Estimates for ideal, clean interfaces

a rhombohedral calcium cyanamide (11-20)/cubic zinc sulfide (110) stack was studied in ML-r²SCAN+rVV10, where its work of separation equals 0.79 J/m².